# Predictions of a model fitted to DFT for possibly hypothetical materials (not calculations)

Ca2OS in Pmmn | ML-r²SCAN | isotopically pure average lattice thermal conductivity at 300 K (r2SCAN, BTE) 7.4 W/(m K)
Mg3P11 in Cm, absolute temperature 300 K | ML-r²SCAN | κ_L (isotopically pure) 4.7 W/(m K)
NaSnF3 in Pnma, at 300 K | ML-r²SCAN | κ_L (isotopically pure) 1.08 W/(m K)
Ge9Si in R3m, temperature: 300 | ML-r2SCAN+rVV10 | isotopically pure average lattice thermal conductivity at 300 K (r2SCAN, BTE) 56 W/(m K)
SmGdInO4 in C2, temperature: 300 | ML-r²SCAN | isotopically pure average lattice thermal conductivity at 300 K (r2SCAN, BTE) 5.4 W/(m K)
LuAlCd3S4O3 in P-3, absolute temperature 300 K | ML-r²SCAN | κ_L (isotopically pure) 2.02 W/(m K)
ZrIrAs in F-43m, absolute temperature 300 K | ML-r²SCAN | κ_L (isotopically pure) 13.7 W/(m K)
Li5Zr3AgS9 in Cmme, at 300 K | ML-r²SCAN | κ_L (isotopically pure) 1.32 W/(m K)
Ca2InPN4 in P21/m | ML-r²SCAN | isotopically pure average lattice thermal conductivity at 300 K (r2SCAN, BTE) 8.0 W/(m K)
MgPo (magnesium polonide) in R-3m, temperature: 300 | ML-r2SCAN+rVV10 | isotopically pure average lattice thermal conductivity at 300 K (r2SCAN, BTE) 1.43 W/(m K)
RbH3P2O6 in P-1, absolute temperature 300 K | ML-r²SCAN | κ_L (isotopically pure) 0.99 W/(m K)
Ag2MnAsS4 in Pc | ML-r²SCAN | isotopically pure average lattice thermal conductivity at 300 K (r2SCAN, BTE) 0.53 W/(m K)
BaCa2P2 in P-3m1 | ML-r2SCAN+rVV10 | isotopically pure average lattice thermal conductivity at 300 K (r2SCAN, BTE) 4.3 W/(m K)
ZnSnSbP in I212121, at 300 K | ML-r2SCAN+rVV10 | κ_L (isotopically pure) 13.9 W/(m K)
RaBi4Te7 in Pc, temperature: 300 | ML-r²SCAN | isotopically pure average lattice thermal conductivity at 300 K (r2SCAN, BTE) 0.44 W/(m K)
Mg5Be3Zn2Te6S4 in Pna21, absolute temperature 300 K | ML-r2SCAN+rVV10 | κ_L (isotopically pure) 7.4 W/(m K)